## NiNb2O2(PO4)2 [P1]
ML-HSE results
estimated Eg: 1.62 eV